Machine-learning estimates, not calculations

## Ga(010) on top of LiCl(001) (rock salt structure)
ML-r2SCAN+rVV10 results
remark: this method failed a lab check: a work of adhesion's change between two substrates
work of interfacial separation per unit area: 0.26 J/m2

## GeSe(100) on a Sb2Se3(100) substrate
ML-r2SCAN+rVV10 results
interface separation energy: 0.27 J/m2

## TaB2(10-11) on an ErNiSb(110) substrate
ML-r2SCAN+rVV10 results
remark: this method failed a lab check: work of separation
interface separation energy: 2.42 J/m2